trigonal Ru5Ga18In4Mg8 (space group P-3m1, no. 164) / ML-DFT-r2SCAN / ħω_p 3.0 eV
KNa2BO3 (space group Pmmn), Si on B's site, in the growth that favours it most / ML-r2SCAN with HSE06 band edges (remark: further charges may be stable) / defect formation energy at mid-gap 1.8 eV